formula	symmetry	system	functional	remark	result
chromium indium sulfide (CrIn2S4)	Imma	-	ML-DFT (r2SCAN)	-	highest plasma frequency ω_p in any direction 0.93 eV
intermetallic CaIrSn	Pnma	-	ML-DFT (r2SCAN)	-	total solar absorptance of an opaque surface 42.5 %
intermetallic Al3InGa2Pt10	Cm	-	ML-DFT (r2SCAN)	-	volume-normalised absorption cross-section of a small spherical particle in water over 700–1350 nm 4.70 μm²/μm³
scandium aluminum gallium oxide (Sc2AlGaO6)	R3	-	ML-r2SCAN+U and HSE06	-	electronic contribution to the polarizability 11.9 Å³ per formula unit
intermetallic Zn5MgNi6	Immm	-	ML-DFT (r2SCAN)	-	ε″ (interband, 1 eV) 22.2
Pr3Sc2AlH30Ir4	P2_1/c	-	ML-DFT (r2SCAN)	-	cohesive energy of the solid 3.50 eV/atom
intermetallic Ni4Mg4GaAl7	P4/mmm	-	ML-DFT (r2SCAN)	-	atomic volume 15.0 Å^3/atom
PtSi3P2	P1	Ge on P's site	ML-hybrid DFT (HSE06)	further charges may be stable	trap depth E_c − E_t (+/0) 1.05 eV